{"formula": "Ag2HgSnTe3S", "sg": "Cm", "case": "N on Te's site, in the growth that favours it most", "xc": "ML-r2SCAN+rVV10 with HSE06 band edges", "remark": "further charges may be stable", "formation energy with Fermi level in mid gap [eV]": 3.6}
{"formula": "ZnSe", "sg": "F-43m", "case": "I on Se's site, in the growth that favours it most", "xc": "ML-r2SCAN with HSE06 band edges", "remark": "further charges may be stable", "formation energy with Fermi level in mid gap [eV]": 0.5}
{"formula": "BaHfSi3O9", "sg": "P-6c2", "case": "interstitial C atom, growth conditions giving the lowest defect formation energy", "xc": "ML-r2SCAN with HSE06 band edges", "remark": "further charges may be stable", "formation energy with Fermi level in mid gap [eV]": 4.5}
{"formula": "CdZn4Se4S", "sg": "Imm2", "case": "Li-for-Cd substitution, growth conditions giving the lowest defect formation energy", "xc": "ML-r2SCAN with HSE06 band edges", "remark": "further charges may be stable", "formation energy with Fermi level in mid gap [eV]": -0.1}
{"formula": "gallium monosulfide", "sg": "P63/mmc", "case": "interstitial Mn atom", "xc": "an ML model of the study of a defect (r2SCAN+rVV10, against HSE06's band edges)", "remark": "further charges may be stable", "defect's formation energy in mid-gap, under the growth that favours it [eV]": 1.6}
{"formula": "BaLaCuSe3", "sg": "Cmcm", "case": "interstitial Co atom", "xc": "an ML model of the study of a defect (r2SCAN+rVV10, against HSE06's band edges)", "remark": "further charges may be stable", "defect's formation energy in mid-gap, under the growth that favours it [eV]": 1.6}
{"formula": "CuSc5Se8", "sg": "F-43m", "case": "Se-on-Cu antisite defect, growth conditions giving the lowest defect formation energy", "xc": "ML-r2SCAN+rVV10 with HSE06 band edges", "remark": "further charges may be stable", "formation energy with Fermi level in mid gap [eV]": 1.4}
{"formula": "Al3O3(PO4)", "sg": "R3m", "case": "Zn on Al's site, in the growth that favours it most", "xc": "ML-r2SCAN with HSE06 band edges", "remark": "further charges may be stable", "formation energy with Fermi level in mid gap [eV]": 0.1}
{"formula": "SrMg2N2", "sg": "P-3m1", "case": "interstitial H, in the growth that favours it most", "xc": "ML-r2SCAN with HSE06 band edges", "remark": "further charges may be stable", "formation energy with Fermi level in mid gap [eV]": 0.8}
{"formula": "CdSiSb2", "sg": "I-42d", "case": "Se-for-Sb substitution, growth conditions giving the lowest defect formation energy", "xc": "ML-r2SCAN+rVV10 with HSE06 band edges", "remark": "further charges may be stable", "formation energy with Fermi level in mid gap [eV]": 1.3}
{"formula": "Bi2Ge3O9", "sg": "P63/m", "case": "Al-for-Ge substitution, growth conditions giving the lowest defect formation energy", "xc": "ML-r2SCAN with HSE06 band edges", "remark": "further charges may be stable", "formation energy with Fermi level in mid gap [eV]": 0.2}
{"formula": "AgAsS3", "sg": "R-3", "case": "O-for-As substitution, growth conditions giving the lowest defect formation energy", "xc": "ML-r2SCAN+rVV10 with HSE06 band edges", "remark": "further charges may be stable", "formation energy with Fermi level in mid gap [eV]": 1.8}
{"formula": "Ba2CaP2", "sg": "Ibam", "case": "Ca on Ba's site, in the growth that favours it most", "xc": "ML-r2SCAN+rVV10 with HSE06 band edges", "remark": "further charges may be stable", "formation energy with Fermi level in mid gap [eV]": 0.4}
{"formula": "scandium pyrosilicate", "sg": "Fd-3m", "case": "interstitial H atom", "xc": "an ML model of the study of a defect (r2SCAN, against HSE06's band edges)", "remark": "further charges may be stable", "defect's formation energy in mid-gap, under the growth that favours it [eV]": 1.8}
{"formula": "hafnium dioxide", "sg": "Pnma", "case": "Sc-for-Hf substitution", "xc": "an ML model of the study of a defect (r2SCAN, against HSE06's band edges)", "remark": "further charges may be stable", "defect's formation energy in mid-gap, under the growth that favours it [eV]": 0.3}
{"formula": "Ag2ZnSnS4", "sg": "I-42m", "case": "Sn vacancy, in the growth that favours it most", "xc": "ML-r2SCAN+rVV10 with HSE06 band edges", "remark": "further charges may be stable", "formation energy with Fermi level in mid gap [eV]": 2.7}
{"formula": "InGa3Sb4", "sg": "P-43m", "case": "In-on-Ga antisite defect, growth conditions giving the lowest defect formation energy", "xc": "ML-r2SCAN+rVV10 with HSE06 band edges", "remark": "further charges may be stable", "formation energy with Fermi level in mid gap [eV]": 0.0}
{"formula": "LiBa2TcN4", "sg": "P21/m", "case": "La on Ba's site, in the growth that favours it most", "xc": "ML-r2SCAN with HSE06 band edges", "remark": "further charges may be stable", "formation energy with Fermi level in mid gap [eV]": -0.9}
{"formula": "Bi2Ge2O7", "sg": "Fd-3m", "case": "interstitial H atom", "xc": "an ML model of the study of a defect (r2SCAN, against HSE06's band edges)", "remark": "further charges may be stable", "defect's formation energy in mid-gap, under the growth that favours it [eV]": 0.7}
{"formula": "calcium magnesium silicide", "sg": "Pnma", "case": "Li-for-Mg substitution, growth conditions giving the lowest defect formation energy", "xc": "ML-r2SCAN with HSE06 band edges", "remark": "further charges may be stable", "formation energy with Fermi level in mid gap [eV]": -0.1}
{"formula": "magnesium telluride", "sg": "P63/mmc", "case": "Sb-for-Te substitution", "xc": "an ML model of the study of a defect (r2SCAN+rVV10, against HSE06's band edges)", "remark": "further charges may be stable", "defect's formation energy in mid-gap, under the growth that favours it [eV]": 0.7}
{"formula": "Sc2SeTe2", "sg": "Immm", "case": "native Sc interstitial, growth conditions giving the lowest defect formation energy", "xc": "ML-r2SCAN with HSE06 band edges", "remark": "further charges may be stable", "formation energy with Fermi level in mid gap [eV]": 0.0}
{"formula": "Cs2CaSnBr6", "sg": "P21/c", "case": "interstitial H", "xc": "an ML model of the study of a defect (r2SCAN+rVV10, against HSE06's band edges)", "remark": "further charges may be stable", "defect's formation energy in mid-gap, under the growth that favours it [eV]": 1.8}